Estimates, from a fitted model

For each compound: ML-estimated volume per atom [Å³ per atom]; ML-estimated thermal conductivity [W/(cm K)]; ML-estimated formation energy [eV atom⁻¹]; ML-estimated highest phonon frequency [cm⁻¹]; ML-estimated shear modulus [GPa]
PtFeF<sub>6</sub>: 12.78 0.028 -1.91 596 23.5
LiErS2O8: 12.16 0.026 -2.33 1223 31.4
Sr2MnGa0.94Fe0.06O5 (Pnma): 13.45 0.033 -2.65 760 58
CoH<sub>4</sub>I<sub>2</sub>O<sub>2</sub>: 16.33 0.018 -0.81 2680 9.9
BH<sub>5</sub>C<sub>3</sub>OF<sub>4</sub> (P2<sub>1</sub>/c, No. 14): 10.08 0.017 -1.19 3403 5.1
Li2SeO3: 11.80 0.020 -1.77 847 24.8
Cs<sub>3</sub>SbS<sub>3</sub>: 37.4 0.0055 -1.16 334 6.9
NbAl<sub>6</sub>Ga<sub>6</sub>: 17.00 0.19 -0.17 337 40.5